Machine-learning estimates, not calculations

Imm2 Cu2SnTe3(101) on Fm-3m Pd(111) was studied in ML-predicted r2SCAN+rVV10, where its work per unit area to separate the interface into two free surfaces equals 2.3 J/m². Within ML-predicted r2SCAN+rVV10, monoclinic Co2Al9(101) on 6H SiC(0001)A (remark: this method failed a lab check: work of separation) is found to have a work per unit area to separate the interface into two free surfaces of 4.4 J/m². Within ML-predicted r2SCAN+rVV10, Be(0001) in contact with ζ-Fe2N-type W2C(101) (remark: this method has passed no lab check, and failed one on pairs that react) is found to have a reversible work per unit area to separate the interface into two free surfaces of 3.6 J/m². cubic ScS(100) on cubic BAs(110) was studied in ML-predicted r2SCAN+rVV10 (remark: this method failed a lab check: work of separation), where its work per unit area to separate the interface into two free surfaces equals 1.2 J/m².